Task: estimate the ML-r²SCAN result for triclinic K₂NaNb₈RuO₂₇ (P1).
Answer: mean sound speed 3.79 km s⁻¹

Q: What does ML-r²SCAN give for trigonal AlZn₂In₁₂Ga₂Ge₃Sb₄ (P3)?
A: The cohesive energy of the solid is 2.67 eV/atom.

Q: What does ML-r2SCAN+rVV10 give for triclinic Ag(CrF₆)₂ (P1̄)?
A: The mdh* is 10.5 m₀.

Task: estimate the ML-r²SCAN result for orthorhombic V₂Mn₂C₃ (Cmcm).
Answer: net magnetic moment μ 0.001 μB/atom

Q: What does ML-r²SCAN give for hexagonal ErCuPb (P6₃mc)?
A: The reflectance at a wavelength of 450 nm is 51.4 %.

Q: What does ML-r²SCAN give for orthorhombic YRhGa₂ (Cmcm)?
A: The bulk modulus B is 107 GPa.

Task: estimate the ML-r2SCAN+U result for Ba2Cu11IrO16 (R3m).
Answer: best-axis ρλ 105 ×10⁻¹⁶ Ω m²

Task: estimate the ML-HSE result for triclinic BaCuV₂O₇ (P1̄).
Answer: refractive index anisotropy (Δn) 0.134

Task: estimate the ML-HSE06 with spin–orbit coupling result for the Al₀.₆₈₇₅Ga₀.₃₁₂₅P–In₀.₁₂₅Ga₀.₈₇₅As₀.₇₅P₀.₂₅ heterointerface on GaAs₀.₄₃₇₅P₀.₅₆₂₅(001).
Answer: predicted band gap Eg of In₀.₁₂₅Ga₀.₈₇₅As₀.₇₅P₀.₂₅ 1.49 eV

Task: estimate the ML-r2SCAN+rVV10 result for cubic Gd₂ZnSe₄ (Fd3̄m).
Answer: phonon free energy at 298 K -44 meV atom⁻¹

Q: What does ML-r2SCAN+rVV10 shifted to the HSE06 gap give for orthorhombic GeSe₂F₁₂ (Pnnm)?
A: The static electronic birefringence is 0.048.

Task: estimate the ML-r²SCAN result for cubic BaNiMgSO₆ (F4̄3m).
Answer: largest longitudinal piezoelectric voltage constant 27 mV m/N

Q: What does ML-r²SCAN give for orthorhombic RbBa₃HfBiO₇ (I222) (at 300 K)?
A: The heat-capacity-weighted anharmonic phonon linewidth as a percentage of frequency is 5.30.

Q: What does ML-r²SCAN give for V_O⁰ in rhombohedral Pb₃LiRu₄O₁₄ (R3̄m)?
A: The net magnetic moment of the vacancy supercell relative to the pristine supercell is 0.014 μ_B.

Q: What does ML-r2SCAN+rVV10 give for NiMo3Mn4S4 (P-6m2)?
A: The Debye temperature from the mean phonon frequency is 423 K.

Q: What does ML-r²SCAN give for orthorhombic Ca₂AgAl (Cmcm)?
A: The ε2^inter(3 eV) is 4.01.